# Properties predicted by machine learning for materials that may not exist (not simulated directly)

| formula | symmetry | method | ħω_p (max) [eV] |
|---|---|---|---|
| orthorhombic SnGa₂Ir₂RhY₃ | Amm2 | ML-r²SCAN | 4.37 |
| monoclinic In₂Ca₃Ge₄ | C2/m | ML-r²SCAN | 1.91 |
| tetragonal Au₅Ga₃Zn₅Al₃Y₈ | P4mm | ML-r²SCAN | 3.71 |
| tetragonal Pd₃Sn₅Cu₃Fe₅ | I-4 | ML-r²SCAN | 4.26 |
| tetragonal Sn₄Au₃ScLa₂ | P-4m2 | ML-r²SCAN | 2.89 |
| hexagonal InCdDy | P-62m | ML-r²SCAN | 2.54 |
| monoclinic InBa₃O | C2/c | ML-r2SCAN+rVV10 | 1.90 |
| tetragonal ZnCu₄Ni₃ | P4/mmm | ML-r²SCAN | 5.51 |
| hexagonal Cu₆Ba₂Ge₃ | P-62m | ML-r²SCAN | 4.22 |
| tetragonal Hg₄Cu₃Nb₈Ta₃ | I4/mmm | ML-r²SCAN | 4.50 |
| BaSr8Au4 | Pccn | ML-r²SCAN | 2.09 |
| hexagonal InPd₂Mg₃Y₃ | P-62m | ML-r²SCAN | 4.82 |
| tetragonal Cu₄RuY₅ | P4/mmm | ML-r²SCAN | 4.75 |
| trigonal Cr₆InTe₈ | P-3m1 | ML-r²SCAN | 1.98 |
| Ba2Co4AsP3 | Amm2 | ML-r²SCAN | 3.80 |
| Cu2PtBS4 | I-4 | ML-r²SCAN | 2.14 |
| trigonal Cu₈Ge₆As₃Pd₁₀ | P-3m1 | ML-r²SCAN | 4.97 |
| Y7SnRu2Pt2 | P21/m | ML-r²SCAN | 2.42 |
| rhombohedral PtNiSr₂ | R3m | ML-r2SCAN+rVV10 | 2.80 |
| triclinic Zn₄Li₇Mg | P-1 | ML-r²SCAN | 6.33 |
| NNi9Bi2 | P4/mmm | ML-r²SCAN | 2.92 |
| hexagonal Cu₃PdSr₄ | P-6m2 | ML-r²SCAN | 3.88 |
| Sr3Th2PaS6 | C2/m | ML-r²SCAN | 3.34 |
| tetragonal Pd₄SrAs₂ | P4₂/mnm | ML-r²SCAN | 4.34 |